Estimates, from a fitted model

# ML-estimated band gap [eV]; ML-estimated coefficient of thermal conductivity [W/(cm K)]
Pb0.81Ge0.19O, 2.5, 0.0140
TiTlVS3, 0.44, 0.0114
NaMnNbO4, 2.7, 0.0206
Ga8S4.95Te10.05, 1.5, 0.0124
Cd4GeO6, 2.6, 0.0382
Pd(BrO3)2, 1.8, 0.0314
La3Mo(BrO2)3, 3.1, 0.0153
Cd0.18Hg0.82Se, 0.53, 0.0080